Task: estimate the ML-r2SCAN meta-GGA result for ordered Zr0.2Ti0.8Co (P4/mmm).
Answer: predicted band gap 0.00 eV

Task: estimate the ML-r2SCAN meta-GGA result for double perovskite Ca2GaNbO6.
Answer: effective hole mass 3.9 m₀